Estimates for ideal, clean interfaces

crystal	theory	remark	result
orthorhombic hafnium monosilicide (210) deposited on tetragonal barium triselenide (001)	surrogate r2SCAN+rVV10	this method failed a lab check: work of separation	work of separation (WoS) 1.78 J/m^2
cubic SmRh(110) deposited on tetragonal NbIr(100)	surrogate r2SCAN+rVV10	-	work of separation (WoS) 3.82 J/m^2
CuPd(110) on top of dimolybdenum nitride (100)	surrogate r2SCAN+rVV10	this method has passed no lab check, and failed one on pairs that react	interfacial cleavage energy 3.27 J/m^2
hexagonal niobium digermanide (10-10) deposited on cubic calcium oxide (100)	surrogate r2SCAN+rVV10	this method failed a lab check: work of separation	work of separation (WoS) 1.34 J/m^2
Fm-3m MgS(100) on Pnma TcP3(100)	surrogate r2SCAN+rVV10	-	work of separation (WoS) 0.45 J/m^2
cubic FeCo(110) deposited on orthorhombic Ti6Ge5(011)	surrogate r2SCAN+rVV10	-	work of separation (WoS) 3.96 J/m^2
lithium(110) on top of beryllium aluminate (100)	surrogate r2SCAN+rVV10	this method failed a lab check: a work of adhesion's change between two substrates	interfacial cleavage energy 2.08 J/m^2
orthorhombic indium oxyfluoride (100) deposited on tetragonal magnesium germanium phosphide (110)	surrogate r2SCAN+rVV10	-	work of separation (WoS) 2.18 J/m^2
cubic molybdenum(110) deposited on cubic vanadium nitride (100)	surrogate r2SCAN+rVV10	-	work of separation (WoS) 3.08 J/m^2
rhombohedral diyttrium carbide (0001) deposited on hexagonal cadmium bromide (0001)	surrogate r2SCAN+rVV10	this method failed a lab check: work of separation	work of separation (WoS) 1.84 J/m^2
I4122 CdAs2(100) on Pmn21 Ag3PSe4(010)	surrogate r2SCAN+rVV10	-	work of separation (WoS) 0.58 J/m^2
Fm-3m HfC(100) on Fd-3m Ti2C(100)	surrogate r2SCAN+rVV10	-	work of separation (WoS) 2.44 J/m^2
cubic PtSn2(110) deposited on hexagonal zirconium diboride (10-11)	surrogate r2SCAN+rVV10	-	work of separation (WoS) 2.17 J/m^2
tetragonal Ti5Si4(100) deposited on trigonal platinum ditelluride (0001)	surrogate r2SCAN+rVV10	-	work of separation (WoS) 1.81 J/m^2
cubic potassium chloride (110) deposited on cubic gallium antimonide (110)	surrogate r2SCAN+rVV10	-	work of separation (WoS) 0.45 J/m^2
Fm-3m CdF2(110) on Fdd2 Au2O3(010)	surrogate r2SCAN+rVV10	-	work of separation (WoS) 1.68 J/m^2